Properties predicted by machine learning for possibly hypothetical materials (not simulated directly).

Crystal	Method	Remark	Work of separation [J/m²]
bilayer VNi2Te3	ML-r2SCAN+rVV10	this method failed a lab check	0.357
bilayer NbFeS4	ML-r2SCAN+rVV10	this method failed a lab check	0.353
bilayer PtSe	ML-r2SCAN+rVV10	this method failed a lab check	0.582
bilayer OsSe2	ML-r2SCAN+rVV10	this method failed a lab check	0.443